## P4̄m2 AlGaAs₂ (112) [zincblende (110)] contacted by P4/mbm Nb₃Si₂ (110)
ML-r2SCAN+rVV10 with HSE06 band edges results
remark: this method failed a lab check
electron barrier: 0.8 eV